Please note that all values here are machine-learned estimates of the indicated method's results, not actual calculations or measurements. Some random noise has been added.

[ML-estimated HSE06] The defect binding energy (pair and separate parts all uncharged, positive means bound) for a single Sc atom replacing Si directly beside N at a site normally held by C in SiC (F-43m) is about 2.9 eV.
Property: neutral binding energy (referenced to the two isolated neutral defects, positive if pairing is favoured); system: As occupying one O site adjacent to Mo substituting for Ga in Ga2O3; ML-estimated HSE06 value: -0.4 eV.
When the Bi(0001)/Ti-ended Ti2AlN(0001) (211 MAX structure) stack with 1.3e15 B atoms per square centimetre between the layers (remark: this method has passed no lab check, and failed one on pairs that react) is treated with ML-estimated r2SCAN+rVV10, the work of separation (relaxed separated slabs minus the joined interface, per unit area, with the impurity on its preferred side) is 1.1 J/m².
Within the ML-estimated r2SCAN approximation, the separation energy per unit area (after relaxation, impurity kept on the side that minimizes the energy) for ReB2(10-10) (rhenium diboride structure) covered first with B at 10.2 atoms per nm² and then with Cd(0001) (remark: not checked against measurements) takes the value about 1.2 J/m².
System: one B atom in place of a host Ge atom located at the Ge(111)/NiSi2 boundary (remark: an idealized interface); functional: ML-estimated r2SCAN; interfacial dopant segregation energy: 0.5 eV.
With exchange and correlation described by ML-estimated r2SCAN, the dopant segregation energy (best interface site relative to the semiconductor interior, negative if the interface is preferred) for a single Cr interstitial at the buried interface of Ir2Si-covered Si(111) (remark: an idealized interface) is -1.8 eV.
If you need the binding energy for silicon containing Y occupying one Si site and substitutional Co as nearest neighbours (remark: all defects neutral), ML-estimated HSE06 gives 2.1 eV.
With the ML-estimated r2SCAN functional, the segregation energy (final minus initial energy as the dopant leaves the semiconductor interior for the best interface site) for a substitutional Sn atom at the interface of V2B3 (relaxed from COD 1510956) on Si(001) (remark: an idealized interface) works out to about -1.2 eV.
Entry for a complex of the Se_Si substitutional defect and a single Au interstitial at nearest-neighbour separation in Si (Fd-3m): ML-estimated HSE06 neutral-pair binding energy (positive when the pair is more stable than its separate neutral parts) = 0.72 eV.
Applied to substitutional As on the Si site at an interface site in the ZrCu5 (relaxed from COD 1524372)/Si(111) stack (remark: an idealized interface), ML-estimated r2SCAN gives the interfacial segregation energy (energy at the preferred interface site, taking the semiconductor interior as zero) as -0.7 eV.
